# Machine-learning estimates for real and hypothetical materials (not first-principles results)

Crystal; Symmetry; Case; Theory; Remark; Result
K₂O₈PdSe₂; P-1; -; ML-HSE; -; predicted electronic band gap 3.84 eV
AgO₈SmTi₁₂U; I4mm; -; ML-r²SCAN; -; shear modulus μ 88 GPa
Fe₂O₇Pt₂; P-1; -; ML-r²SCAN; without LO-TO splitting; highest Γ-point phonon frequency 713 cm^-1
Zn₀.₈₇₅Hg₀.₁₂₅Te/CdTe heterostructure, coherently strained to (001)-oriented GaSb; -; -; ML-HSE06 + spin-orbit coupling; this method failed a lab check; hole barrier from Hg₀.₁₂₅Zn₀.₈₇₅Te into CdTe -0.09 eV
Si₃₂Sc₄.₄O₄₉.₆N₁₄ glass; -; -; ML-r²SCAN; a learned potential made the glass; predicted energy gap including band tails 3.41 eV
skutterudite CoSb₃; -; -; ML-r²SCAN; -; direction-averaged coefficient of linear thermal expansion (CLTE) at 300 K 8.3 ×10⁻⁶ K⁻¹
Zn₅₈.₆O₇N₃₄.₄ glass; -; -; ML-r2SCAN with HSE06's shift; "a learned potential made the glass; this method failed a lab check"; predicted band gap energy by the Tauc method 1.77 eV
Ti-Ga-O glass (cation ratio Ti:Ga = 85:15); -; -; ML-r²SCAN; a learned potential made the glass; static dielectric constant ε_0 27.7
W; Pm-3n; dilute B solute; ML-r²SCAN; -; solution energy E_sol (elemental solute reference) 0.59 eV
Cmcm ZrSi2(001) on I-4 ZnGa2S4(100); -; -; ML-r2SCAN+rVV10 with HSE06 band edges; this method failed a lab check; n-type barrier height 1.39 eV
a-SiO₂/(U,Ho)O_x/a-HfO₂ (U:Ho = 75:25 in the interlayer); -; -; ML-r²SCAN; "a learned potential made the glass; this method failed a lab check; the HfO2 is largely crystalline"; gate threshold voltage shift -0.172 V
a-SiO₂/(Ac,Y)O_x/a-HfO₂ (Ac:Y = 75:25 in the interlayer); -; -; ML-r²SCAN; "a learned potential made the glass; this method failed a lab check; the HfO2 is largely crystalline"; gate threshold voltage shift -0.562 V